Surrogate-model predictions

At the ML-predicted r2SCAN+rVV10 level, cubic YSb(100) on a fcc Ac(110) substrate shows a work of separation of 1.07 J/m².

According to ML-predicted r2SCAN+rVV10, hexagonal Hf5Al3N(10-11) on a rhombohedral KPrS2(10-14) substrate (remark: this method failed a lab check: work of separation) has a work of separation of 1.3 J/m².

According to ML-predicted r2SCAN+rVV10, Pa-3 RuS2(100) on Pm-3m SrTiO3(110) has a work of separation of 1.07 J/m².

According to ML-predicted r2SCAN+rVV10, cubic CeO2(110) on a rock-salt KF(100) substrate has a work of separation of 0.87 J/m².

At the ML-predicted r2SCAN+rVV10 level, fcc Au(110) on a bcc Na(110) substrate shows a work of separation of 1.86 J/m².

At the ML-predicted r2SCAN+rVV10 level, Pm-3m PrCd(100) on I4/mmm TiAl3(101) shows a work of separation of 2.6 J/m².

According to ML-predicted r2SCAN+rVV10, P-3m1 Nd2O2S(0001) on C2/c LaNbO4(22-1) has a work of separation of 1.33 J/m².

According to ML-predicted r2SCAN+rVV10, P42/mnm TiO2(110) on F-43m ScAuSn(110) has a work of separation of 1.73 J/m².